Machine-learning estimates, not calculations

{"compound": "hexagonal GaN", "system": "Al_Ga-Co_i complex", "method": "ML-predicted HSE06", "binding energy (positive if they attract) (Al_Ga(0) + Co_i(+3) → Al_Ga–Co_i(+3)) [eV]": -0.05}
{"compound": "HfO2", "space_group": "Pca21", "system": "Ca on Hf's site next to F on O's site", "method": "ML-HSE06", "energy released by the reaction Ca_Hf(-2) + F_O(+1) → Ca_Hf–F_O(-1) [eV]": 0.85}
{"compound": "Ga2O3", "system": "Cr(i) carrying total charge 0, β-phase", "method": "ML-estimated r2SCAN", "migration enthalpy [eV]": 0.61}
{"compound": "2H-AlN", "system": "Fe on Al's site next to Ti on Al's site", "method": "estimated HSE06", "remark": "shallow levels aren't counted", "position of the 0/-1 level above the VBM [eV]": 4.06}
{"compound": "C", "space_group": "Fd-3m", "system": "Li at an interstitial site immediately neighbouring substitutional Re on the C site", "method": "estimated HSE06", "remark": "shallow levels aren't counted", "E(+1/0) − E_VBM [eV]": 3.38}
{"compound": "θ-Al2O3", "system": "Re atom at an interstitial site carrying total charge +3", "method": "ML-estimated HSE06", "hopping barrier for long-range diffusion [eV]": 1.45}
{"compound": "3C-SiC", "space_group": "F-43m", "system": "substitutional Be on the Si sublattice next to O on the C site", "method": "ML-HSE06", "remark": "shallow levels aren't counted", "ε(+1/0) − E_V [eV]": 0.04}
{"compound": "cubic In2O3", "system": "Ge on In's site next to interstitial K", "method": "ML-HSE06", "binding energy at E_F = mid-gap [eV]": -0.14}
{"compound": "monoclinic ZrO2", "system": "Sb(i) in the +1 charge state", "method": "surrogate r2SCAN", "long-range migration barrier [eV]": 2.23}
{"compound": "diamond cubic Si", "space_group": "Fd-3m", "system": "complex of interstitial Fe and one Fe atom in an interstitial position at nearest-neighbour separation", "method": "surrogate HSE06", "remark": "shallow levels aren't counted", "+2/+1 level relative to the VBM [eV]": 0.39}
{"compound": "HfZrO4", "space_group": "Pc", "system": "La_Hf-W_Zr complex, an ordered alloy", "method": "ML-predicted HSE06", "remark": "shallow levels aren't counted", "ε(+1/0) above the valence band maximum [eV]": 3.3}
{"compound": "zinc-blende GaAs", "system": "substitutional B on the Ga sublattice next to Nb substituting for Ga", "method": "ML-HSE06", "binding energy (positive if they attract) (B_Ga(0) + Nb_Ga(0) → B_Ga–Nb_Ga(0)) [eV]": 0.07}
{"compound": "β-Si3N4", "system": "C on Si's site next to interstitial Be", "method": "ML-predicted HSE06", "remark": "shallow levels aren't counted", "position of the +1/0 level above the VBM [eV]": 2.41}